Source of all values: a machine-learned model estimating the named method's output, not calculations or measurements. Some random noise has been added.

Here the pair binding strength (energy by which the neutral pair lies below its separate neutral constituents) for the N_i defect trapped at a single Si vacancy in SiGe is given by ML-estimated HSE06 as about 2.3 eV.
What does ML-estimated HSE06 give for the binding energy (neutral pair relative to its separate neutral parts, positive if bound) of the Au-on-Ge substitution paired with substitutional Cd on the Ge site at nearest-neighbour distance in SiGe? 0.45 eV.
Q: What is the ML-estimated HSE06 binding energy of the added interstitial for the complex formed when an extra Hf atom between lattice sites joins a vacant site bordered by four Zn in substitutional positions in germanium (remark: all defects neutral)? A: 2.2 eV.
For the pair binding energy (energy of the isolated neutral defects minus that of the neutral pair) of Sc occupying one Si site directly beside Ag on the Si sublattice in Si, ML-estimated HSE06 yields about 1.9 eV.
Using ML-estimated HSE06, we find that the interstitial-to-cluster binding energy for the defect in Si (Fd-3m) made by adding the N interstitial to the Ge3V complex (remark: all defects neutral) is 3.88 eV.
In this work, the defect binding energy (pair and separate parts all uncharged, positive means bound) for the Li_i defect next to one Au atom in place of a host Si atom in SiGe, ordered as zinc blende (the real alloy is random) at the ML-estimated HSE06 level is 1.22 eV.
ML-estimated HSE06 defect binding energy (pair and separate parts all uncharged, positive means bound) for a defect pair in silicon with a substitutional Br atom next to the F interstitial: about 2.28 eV.
